According to ML-r2SCAN with hybrid band edges, amorphous Y2Se3 deposited on GaN (remark: a learned potential made the glass; this method failed a lab check) has an electron barrier of 0.9 eV.
According to ML-DFT (r2SCAN), Zn as a dilute alloying solute in Zr in P63/mmc, No. 194 has a heat of solution from its element of -0.1 eV.